None of the values below was calculated or measured; each is a machine-learned estimate of what the named method would yield. Some random noise has been added.

Based on ML-r2SCAN, the relaxed separation energy per unit area for YB6(111) (calcium hexaboride structure) covered first with 12.7 S atoms per square nanometre and then with Al(111) (remark: not checked against measurements) is estimated at 0.9 J/m2.
The binding energy (cost of moving the two defects far apart, all species neutral) that ML-HSE06 assigns to Sb on the Se sublattice immediately neighbouring substitutional Hf on the Mo site in monolayer MoSe2 is 0.67 eV.
The value we adopt for the ML-r2SCAN dopant segregation energy of Al substituting for Si at the SiGe(110) face beneath a layer of La (remark: an idealized interface) is -0.70 eV.
For the segregation energy (best interface site versus semiconductor bulk, negative values favour pile-up) of one Pd atom in an interstitial position at the ScNi/Si(001) interface (remark: an idealized interface), ML-r2SCAN yields -1.35 eV.
